These calculated values have been blurred a little, so none is exact.

We report the approximate r²SCAN segregation energy (from the interior of In0.5Ga0.5P) for Se in place of As or P at the interface of In0.5Ga0.5P on GaAs(001) (1.56×10¹⁴ per cm²) as about 0.00 eV.
Question: For Tl in place of Ge or Si at the interface of Si0.5Ge0.5 on Ge(001) (0.78×10¹⁴ per cm²) (remark: the alloy is an ordered stand-in), what is the segregation energy (from the interior of Si0.5Ge0.5) in approximate r²SCAN? Answer: -0.1 eV.
The approximate r²SCAN prediction for the segregation energy (from the interior of In0.25Ga0.75N) of a substitutional Cd impurity (Ga or In site) at the In$_{0.25}$Ga$_{0.75}$N/GaN(0001) interface (sheet concentration of 2.85×10¹⁴ atoms/cm²) (remark: a nearly equal site gives another shift) is 0.07 eV.
For substitutional Sb on the N site at the Al$_{0.25}$Ga$_{0.75}$N/GaN(0001) interface (sheet concentration of 2.85×10¹⁴ atoms/cm²), we find the approximate HSE segregation energy (from the interior of GaN) to be 0.00 eV.
The approximate r²SCAN functional places the segregation energy (from the interior of In0.5Ga0.5P) for an interstitial copper atom at the interface of In$_{0.5}$Al$_{0.5}$P grown on (001)-oriented In$_{0.5}$Ga$_{0.5}$P (sheet concentration of 0.78×10¹⁴ atoms/cm²) at about -0.1 eV.
We report the approximate HSE segregation energy (from the interior of Si0.25Ge0.75) for the Ge/Si$_{0.25}$Ge$_{0.75}$(001) heterojunction with an interfacial Ge or Si atom replaced by Tl (sheet concentration of 1.59×10¹⁴ atoms/cm²) (remark: the alloy is an ordered stand-in) as -0.08 eV.
